Machine-learning estimates, not calculations

| Compound | Theory | Remark | Work of separation [J/m²] |
|---|---|---|---|
| P4/mmm MnPt(110) on Pm-3m HoRh(111) | ML-estimated r²SCAN+rVV10 | - | 3.45 |
| Bi₄Se₃ (0001) on Bi₂O₂Te (101) | ML-estimated r²SCAN+rVV10 | this method failed a lab check: work of separation | 0.35 |
| Pnma Cr3C2(001) on Fd-3m ZrW2(110) | ML-estimated r²SCAN+rVV10 | - | 5.02 |
| TaC (100) on ZrSe₂ (0001) | ML-estimated r²SCAN+rVV10 | this method failed a lab check: work of separation | 0.92 |
| Co (0001) on HfSi (210) | ML-estimated r²SCAN+rVV10 | this method has passed no lab check, and failed one on pairs that react | 3.79 |
| TiC (100) on ZrSi₂ (010) | ML-estimated r²SCAN+rVV10 | - | 2.69 |
| Tb (101̄1) on Re (0001) | ML-estimated r²SCAN+rVV10 | - | 3.61 |
| YMg (100) on IrAs₃ (100) | ML-estimated r²SCAN+rVV10 | this method failed a lab check: work of separation | 3.73 |
| NaN₃ (112̄0) on CuGaS₂ (101) | ML-estimated r²SCAN+rVV10 | - | 0.91 |
| Co (0001) on Ti₂N (110) | ML-estimated r²SCAN+rVV10 | this method has passed no lab check, and failed one on pairs that react | 3.61 |
| Nb₂GaC (0001) on MgSb₂O₆ (101) | ML-estimated r²SCAN+rVV10 | this method failed a lab check: work of separation | 4.17 |
| PdTe (101̄0) on TiO₂ (100) [P4₂/mnm] | ML-estimated r²SCAN+rVV10 | this method failed a lab check: work of separation | 0.22 |
| Ag (100) on TmAu (110) | ML-estimated r²SCAN+rVV10 | - | 2.28 |
| PdGe (011) on ScSb (100) | ML-estimated r²SCAN+rVV10 | - | 1.16 |
| TiB (001) on ScNi₂ (100) | ML-estimated r²SCAN+rVV10 | - | 4.12 |
| Cr (111) on Na (110) | ML-estimated r²SCAN+rVV10 | - | 1.25 |
| I4/mcm Ta2Ni(101) on P6/mmm CoSn(20-21) | ML-estimated r²SCAN+rVV10 | - | 3.97 |
| MoO₃ (100) on HfGeTe₄ (010) | ML-estimated r²SCAN+rVV10 | - | 0.23 |
| TiRe (111) on PrMg (111) | ML-estimated r²SCAN+rVV10 | - | 3.56 |
| P4/mbm Mo3B2(201) on Fm-3m TiN(100) | ML-estimated r²SCAN+rVV10 | - | 2.36 |
| NbIr₃ (111) on ThOS (001) | ML-estimated r²SCAN+rVV10 | this method failed a lab check: work of separation | 1.98 |
| Rh (111) on Ta-terminated Ta₂N (0001) | ML-estimated r²SCAN+rVV10 | this method has passed no lab check, and failed one on pairs that react | 6.33 |
| Hf₂Te (001) on VN (100) | ML-estimated r²SCAN+rVV10 | - | 1.5 |
| Cmcm TiSi2(010) on P6/mmm YCo5(0001) | ML-estimated r²SCAN+rVV10 | - | 4.35 |